Estimated by a model fitted to DFT

surrogate HSE06 predicts that Hf on Si's site next to Zr on O's site in ZrSiO4 (space group I41/amd) (remark: shallow levels aren't counted) has a position of the +4/+2 level above the VBM of 2.98 eV.

estimated HSE06 gives one Zn atom in place of a host Al atom paired with Li substituting for Al at nearest-neighbour distance in α-Al2O3 (space group R-3c) (remark: shallow levels aren't counted) a +2/+1 level relative to the VBM of 0.23 eV.

surrogate HSE06 predicts that a complex of a Te atom occupying a N site and Y on the Ga site in wurtzite GaN (space group P63mc) (remark: shallow levels aren't counted) has a +2/+1 level, VBM-referenced of 0.37 eV.

estimated HSE06 gives a complex of substitutional Cd on the Ga sublattice and Si substituting for Zn in InGaZnO4 (space group P2/m) (an ordered alloy) (remark: shallow levels aren't counted) a ε(+2/+1) referenced to the valence band edge of 0.08 eV.

estimated HSE06 gives F occupying one P site and Zr substituting for Ga on neighbouring sites in zinc-blende GaP (space group F-43m) (remark: shallow levels aren't counted) a +3/+2 thermodynamic level (from VBM) of 0.43 eV.

ML-estimated HSE06 predicts that a P_Si substitution paired with interstitial manganese in 3C-SiC (remark: shallow levels aren't counted) has a +1/0 level, VBM-referenced of 2.1 eV.

surrogate HSE06 predicts that the F_O-Co_i complex in Hf0.5Zr0.5O2 in hafnia's polar orthorhombic form, with Hf and Zr in alternate (001) planes (remark: shallow levels aren't counted) has a +4/+3 level, VBM-referenced of 1.31 eV.

estimated HSE06 gives P occupying one Ti site adjacent to one B atom in place of a host Ti atom in rutile TiO2 (remark: shallow levels aren't counted) a +1/0 charge-state transition energy above the VBM of 0.5 eV.

ML-predicted HSE06 gives a nearest-neighbor pair of an extra, interstitial H atom and a Ta atom occupying a Zn site in wurtzite ZnO (remark: shallow levels aren't counted) a transition level above valence band (+2/0) of 2.45 eV.

surrogate HSE06 predicts that the 1NN complex of S on the As sublattice with a single Na interstitial in CuAu-I ordered InGaAs2 (space group P-4m2) (an ordered alloy) (remark: shallow levels aren't counted) has a +2/0 ionization level above the VBM of 0.54 eV.

ML-estimated HSE06 gives the Mo_C-C_i complex in C (space group Fd-3m) (remark: shallow levels aren't counted) a position of the +2/+1 level above the VBM of 0.49 eV.

estimated HSE06 predicts that the 1NN complex of Ti substituting for Hf with one As atom in place of a host O atom in hafnon (HfSiO4) (remark: shallow levels aren't counted) has an energy of the +5/+3 transition above the valence band top of 0.93 eV.

estimated HSE06 gives the Ge_Ce substitutional defect adjacent to an interstitial Co atom in ceria (CeO2) (space group Fm-3m) (remark: shallow levels aren't counted) a E(+3/+2) − E_VBM of 1.56 eV.

estimated HSE06 gives a Cu_i interstitial beside a vacant silicon site in α-quartz SiO2 (remark: shallow levels aren't counted) a transition level above valence band (0/-1) of 3.44 eV.

ML-estimated HSE06 predicts that a complex of a Li interstitial and a Mn interstitial in wurtzite AlN (remark: shallow levels aren't counted) has a position of the +1/0 level above the VBM of 4.79 eV.

ML-HSE06 predicts that Be at a Ga site paired with an extra, interstitial Cu atom in monoclinic Ga2O3 (remark: shallow levels aren't counted) has a +2/+1 ionization level above the VBM of 0.48 eV.

ML-estimated HSE06 gives a nearest-neighbor pair of a Na_i interstitial and carbon substituting for aluminum in rhombohedral LaAlO3 (remark: shallow levels aren't counted) a transition level above valence band (0/-1) of 4.88 eV.

ML-predicted HSE06 predicts that interstitial C next to interstitial H in diamond-cubic Ge (remark: shallow levels aren't counted) has a 0/-1 ionization level above the VBM of 0.53 eV.

ML-predicted HSE06 predicts that the Ag-on-Si substitution and Al on the Si sublattice on neighbouring sites in diamond cubic Si (remark: shallow levels aren't counted) has a transition level above valence band (+1/0) of 0.11 eV.

estimated HSE06 gives the Ba_Zr-Cu_i complex in monoclinic ZrO2 (remark: shallow levels aren't counted) a transition level above valence band (+2/+1) of 1.14 eV.

ML-predicted HSE06 gives a N_O substitution next to selenium at an oxygen site in cubic Y2O3 (space group Ia-3) (remark: shallow levels aren't counted) a thermodynamic charge transition level (+1/0) from the valence band of 2.45 eV.

ML-estimated HSE06 gives the Si_Hf substitutional defect immediately neighbouring Cd substituting for Hf in monoclinic HfO2 (space group P21/c) (remark: shallow levels aren't counted) a -2/-3 ionization level above the VBM of 5.14 eV.

surrogate HSE06 gives Be on B's site next to interstitial Cu in zinc-blende BN (remark: shallow levels aren't counted) a transition level above valence band (+1/0) of 1.97 eV.

estimated HSE06 gives a nearest-neighbor pair of a Cr_i interstitial and lanthanum on the aluminum site in zinc-blende AlAs (space group F-43m) (remark: shallow levels aren't counted) a position of the +2/+1 level above the VBM of 0.45 eV.

ML-HSE06 gives a phosphorus atom occupying a silicon site next to an extra, interstitial carbon atom in β-Si3N4 (remark: shallow levels aren't counted) a 0/-1 level relative to the VBM of 3.05 eV.

estimated HSE06 predicts that Fe on La's site next to Nb on La's site in hexagonal La2O3 (remark: shallow levels aren't counted) has a transition level above valence band (-3/-4) of 5.25 eV.

ML-predicted HSE06 gives the nearest-neighbour configuration of a single Co interstitial and substitutional Ag on the Ge site in zinc-blende SiGe (space group F-43m) (an ordered alloy) (remark: shallow levels aren't counted) a thermodynamic -1/-2 level above the valence band of 1.08 eV.

ML-HSE06 gives the Na_i-Ni_i complex in bixbyite In2O3 (remark: shallow levels aren't counted) a transition level for +3/+2 relative to the VBM of 1.76 eV.

estimated HSE06 gives a Ni_i interstitial beside Ga replacing a Mg atom in MgO (space group Fm-3m) (remark: shallow levels aren't counted) a thermodynamic +3/+2 level above the valence band of 1.76 eV.

surrogate HSE06 predicts that the W_Zn-V_S pair in zinc-blende ZnS (remark: shallow levels aren't counted) has a ε(-1/-2) above the valence band maximum of 3.06 eV.

surrogate HSE06 gives Nb at a site normally held by W immediately neighbouring substitutional Sn on the W site in bulk 2H-WS2 (remark: shallow levels aren't counted) a thermodynamic -2/-3 level above the valence band of 1.07 eV.

ML-estimated HSE06 gives a Cu interstitial beside Sn substituting for Mo in 2H-MoS2 (space group P63/mmc) (remark: shallow levels aren't counted) a 0/-1 charge-state transition energy above the VBM of 0.2 eV.